Compound	Space group	Functional	Result
trigonal Co2V3Rb4OF15	P312	ML-HSE06 hybrid DFT	electronic permittivity 2.29
TlAlSe2S6	Fdd2	ML-r2SCAN meta-GGA	electronic permittivity 5.59
Ge2SeS	Pmc21	ML-HSE06 hybrid DFT	electronic permittivity 11.1
monoclinic TlMgAgSe3	Cc	ML-r2SCAN meta-GGA	electronic permittivity by r2SCAN 8.3
rhombohedral ordered Mg0.25Zn0.75S	R3m	ML-HSE06 hybrid DFT	electronic permittivity 4.76
tetragonal TiNbO4	I4_1md	ML-HSE06, on the structure from r2SCAN	electronic permittivity 5.82
rhombohedral RbGeH3	R3m	ML-r2SCAN meta-GGA	electronic permittivity by r2SCAN 3.77
monoclinic SnHf10O21	P2/m	ML-r2SCAN meta-GGA	electronic permittivity 4.71
tetragonal NbRbB2O6	I-4m2	ML-r2SCAN meta-GGA	electronic permittivity 3.20
orthorhombic Hf6Si2GeN12	Fddd	ML-r2SCANh	electronic permittivity 7.02
trigonal YSiCl3	P-3	ML-r2SCAN meta-GGA	electronic permittivity by r2SCAN 4.29
Ni2(TeO3)F2	C2/c	ML-HSE06 hybrid DFT	electronic permittivity 3.51
orthorhombic Cs2AsO3Cl	Pnma	ML-HSE06 hybrid DFT	electronic permittivity 2.46
C12H15NO5	P1	ML-HSE06 hybrid DFT	electronic permittivity 2.63
cubic MnPb2TeO6	Fm-3m	ML-HSE06 hybrid DFT	electronic permittivity 5.27
monoclinic ordered Ga1.125Al0.875O3	Pm	ML-r2SCAN meta-GGA	electronic permittivity by r2SCAN 3.26